This document contains no calculations or measurements, only machine-learned estimates of what each named method would give. Some random noise has been added.

Result for an interface holding an amount of B equivalent to 1 ML between Ag(111) and RuO2(101) (remark: this method has passed no lab check, and failed one on pairs that react), surrogate r2SCAN+rVV10 level, work of separation (relaxed, with the impurity staying on whichever surface gives the lower energy): 1.4 J m-2.
Note that the surrogate r2SCAN relaxed adhesion energy (work per area to split the interface, minimized over which surface keeps the impurity) for the Pt(111)-on-RuO2(110) interface carrying 5.1 O atoms per square nanometre (remark: not checked against measurements) is 0.8 J m-2.
The surrogate r2SCAN data give the relaxed separation work (lower of the values for leaving the impurity on the film or on the substrate) for an overlayer of K(110) on TiAl-terminated Ti3AlC(001) with 8.7 C atoms per square nanometre at the buried interface (remark: not checked against measurements) as about 0.43 J m-2.
Q: What is the surrogate r2SCAN+rVV10 work of separation after relaxation for the Sr(111)/W-terminated WC(0001) stack with S at 1.29 monolayer coverage between the layers (remark: this method has passed no lab check, and failed one on pairs that react)? A: 1.3 J m-2.
For Cu(111)/MoSi-terminated Mo3Si(001) with an amount of N equivalent to 2/3 ML between film and substrate (remark: this method has passed no lab check, and failed one on pairs that react), surrogate r2SCAN+rVV10 gives the work of separation after relaxation as 2.1 J m-2.
